ML-r2SCAN+rVV10 predicts that Hg₃CuS₄ (P3₁21, trigonal) has a cohesive energy (E_coh) of 2.5 eV/atom.
ML-r2SCAN predicts that Ti₅CuRu₄ (P4/mmm, tetragonal) has a cohesive energy (E_coh) of 5.9 eV/atom.
ML-r2SCAN+rVV10 predicts that Ta2Ru (I4/mmm) has a cohesive energy (E_coh) of 7.9 eV/atom.
ML-r2SCAN+rVV10 predicts that ordered SrS₀.₂Se₀.₈ (I4/m, tetragonal) has a cohesive energy (E_coh) of 4.8 eV/atom.
ML-r2SCAN gives Zn₇V₆O₂₁ (P6₃mc, hexagonal) a cohesive energy (E_coh) of 5.1 eV/atom.
ML-r2SCAN gives Sc₅Ni₆Ag₄BAu₂ (P-62m, hexagonal) a cohesive energy (E_coh) of 4.4 eV/atom.
ML-r2SCAN gives RbBaBi6 (Fm-3m) a cohesive energy (E_coh) of 2.4 eV/atom.
ML-r2SCAN predicts that KBaAgSiO₄ (P2₁3, cubic) has a cohesive energy (E_coh) of 5.1 eV/atom.
ML-r2SCAN gives La₃Al₂N₅ (P2₁, monoclinic) a cohesive energy (E_coh) of 5.8 eV/atom.
ML-r2SCAN predicts that Al(SeH)Se (Pca2₁, orthorhombic) has a cohesive energy (E_coh) of 3.4 eV/atom.
ML-r2SCAN predicts that Zn2PdBr6 (C2/m) has a cohesive energy (E_coh) of 2.4 eV/atom.
ML-r2SCAN gives Ca₂HfPd (P4/mmm, tetragonal) a cohesive energy (E_coh) of 3.8 eV/atom.
ML-r2SCAN gives La₂MgSc₆Au₉ (P4/mmm, tetragonal) a cohesive energy (E_coh) of 4.4 eV/atom.
ML-r2SCAN predicts that La₃₆Te₅SeO₇₂ (P-1, triclinic) has a cohesive energy (E_coh) of 6.3 eV/atom.
ML-r2SCAN+rVV10 gives CsTmSi (P4/nmm) a cohesive energy (E_coh) of 3.8 eV/atom.
ML-r2SCAN predicts that Tm2Rh3Ge (R-3m) has a cohesive energy (E_coh) of 5.8 eV/atom.
ML-r2SCAN+rVV10 predicts that Ca3BaSe4 (P4/mmm) has a cohesive energy (E_coh) of 4.7 eV/atom.
ML-r2SCAN gives Eu2Mg17 (P63/mmc) a cohesive energy (E_coh) of 1.8 eV/atom.
ML-r2SCAN+rVV10 predicts that AgCuHgCeTe₄ (I-4, tetragonal) has a cohesive energy (E_coh) of 3.3 eV/atom.
ML-r2SCAN gives Sc₄Ir₂PdGa (R-3m, rhombohedral) a cohesive energy (E_coh) of 5.6 eV/atom.
ML-r2SCAN+rVV10 gives Na₆Ca₃P₂I₆Cl₁₂ (Fmm2, orthorhombic) a cohesive energy (E_coh) of 3.3 eV/atom.
ML-r2SCAN+rVV10 predicts that GeMoSe₅ (P-1, triclinic) has a cohesive energy (E_coh) of 3.8 eV/atom.
ML-r2SCAN gives Rb₆PtGe₂O₂Se₆ (P-1, triclinic) a cohesive energy (E_coh) of 3.5 eV/atom.
ML-r2SCAN gives ScAs₃Si₉ (C2/m, monoclinic) a cohesive energy (E_coh) of 4.3 eV/atom.